compound; symmetry; system; method; remark; result
Sr3V2Ni4O14 (strontium vanadium nickel oxide); Cm, monoclinic; -; ML-HSE06; -; predicted band gap 1.79 eV
MgZn2Al2Te6 (magnesium zinc aluminum telluride); C2, monoclinic; Mg-on-Al antisite defect (Mg_Al), at the chemical potential limit most favorable to the defect; ML-r2SCAN with HSE06 band edges; further charges may be stable; midgap formation energy 0.03 eV
intermetallic Ba2RhIrSn4 (001) surface; Amm2, orthorhombic; -; ML-r2SCAN; -; E_vac − EF 2.65 eV
V2IrGe; P21/m; -; ML-r2SCAN; -; predicted band gap 0.00 eV